A fitted model's guesses for materials that may not exist (not calculations):

[ML-r2SCAN] Sc3Pt on amorphous ZrO2 (remark: a learned potential made the glass; this method failed a lab check): effective metal work function = 3.58 eV
[ML-r2SCAN] amorphous ZrO2 with a ScV overlayer (remark: a learned potential made the glass; this method failed a lab check): effective metal work function = 3.60 eV